ML estimates for known or invented materials

an ML model of a learned potential run on a-Se-Ge-Ga (27 at.% Ge and 15 at.% Ga, balance Se) finished: density = 4.58 g/cm^3
an ML model of a learned potential run on a-S-Se-As-Si (26 at.% Se, 16 at.% As and 11 at.% Si, balance S) finished: density = 2.80 g/cm^3
an ML model of a learned potential run on amorphous lanthanum silicon yttrium oxide (La0.67Si0.29Y0.04O1.645) finished: density = 5.31 g/cm^3
an ML model of a learned potential run on a-AlSiON (20 at.% Al, 19.3 at.% Si, 44.9 at.% O and 15.8 at.% N) finished: density = 2.75 g/cm^3
an ML model of a learned potential run on a-Te-Ga-As-Si (36 at.% Ga, 12 at.% As and 7 at.% Si, balance Te) finished: density = 4.92 g/cm^3
an ML model of a learned potential run on amorphous S54Sr31La15 oxide finished: density = 3.92 g/cm^3
an ML model of a learned potential run on a-S-Ge-Sb (8 at.% Ge and 6 at.% Sb, balance S) finished: density = 2.38 g/cm^3
an ML model of a learned potential run on a-SiYON (24 at.% Si, 14.7 at.% Y, 44.2 at.% O and 17.2 at.% N) finished: density = 3.72 g/cm^3